## FPdI4 (space group C2/c, monoclinic)
ML-r2SCAN+rVV10 results
mass per unit volume: 5.51 g/cm³

## Ag4Si2Co5 (space group R-3m, rhombohedral)
ML-r2SCAN+rVV10 results
mass per unit volume: 8.95 g/cm³

## Mn2P2Se6 (space group P-1, triclinic)
ML-r2SCAN+rVV10 results
mass per unit volume: 4.48 g/cm³

## LaFeOF4 (space group P1)
ML-r2SCAN+U results
mass per unit volume: 5.04 g/cm³